Predictions of a model fitted to DFT for real and hypothetical materials

rhombohedral MgSe (space group R3m)
functional: ML-GW (G0W0@r²SCAN)
estimated electronic band gap: 4.61 eV

rhombohedral La$_{2}$S$_{2}$Se (space group R$\bar{3}$m)
functional: ML-hybrid DFT (HSE06)
estimated electronic band gap: 2.97 eV